Surrogate-model predictions for materials that may not exist (not simulated directly)

Formula  Symmetry  Theory  Static dielectric constant
tetragonal B2Hf4Mg3N12Ti2  P-42m  ML-r²SCAN  38
triclinic CuGeNiO6Sn  P-1  ML-r2SCAN+U and HSE06  9
monoclinic Ag2S2Se2SnSr  C2  ML-r²SCAN  15
monoclinic CdCl8In2Pb5Se4  C2/m  ML-r2SCAN+rVV10 and HSE06  28
Cs2ZrTe3O12  R-3m  ML-r²SCAN  15
tetragonal Al2SrTe4  I-4  ML-HSEsol  12
monoclinic ordered Sr0.25Ca0.75CrMoO6  P2_1  ML-r2SCAN+U and HSE06  22
orthorhombic As4ClK5O10Th  Cmmm  ML-r2SCANh  9